Predictions of a model fitted to DFT for known or invented materials (not first-principles results):

Crystal  Space group  System  Method  Result
Ag3SF  C2/m  temperature: 300  ML-r2SCAN  mean κ_lat at 300 K with no phonon–isotope scattering (r2SCAN phonon BTE) 0.51 W/(m·K)
BaSm2S4  Pnma  -  ML-r2SCAN  mean κ_lat at 300 K with no phonon–isotope scattering (r2SCAN phonon BTE) 2.56 W/(m·K)
ScAgS2  P-421m  -  ML-r2SCAN  mean κ_lat at 300 K with no phonon–isotope scattering (r2SCAN phonon BTE) 1.67 W/(m·K)
CdCuO2  Cmcm  at 300 K  ML-r2SCAN  κL (isotopically pure) 10.6 W/(m·K)
TlCuCrF6  C2/c  at 300 K  ML-r2SCAN+U  κL (isotopically pure) 0.91 W/(m·K)
MgBeS2  P3m1  at T = 300 K  ML-r2SCAN  κL (isotopically pure) 24.8 W/(m·K)
Ag2In2TeS3  C2  -  ML-r2SCAN  mean κ_lat at 300 K with no phonon–isotope scattering (r2SCAN phonon BTE) 0.68 W/(m·K)
PbZrO3  C2/m  at 300 K  ML-r2SCAN  κL (isotopically pure) 2.14 W/(m·K)